Machine-learning estimates for materials that may not exist:

crystal; theory; remark; E [GPa]
a-InN (atomic ratio In:N = 79:21, ρ = 1.964 g/cm³); ML-r²SCAN+rVV10; a learned potential made the glass; 52.4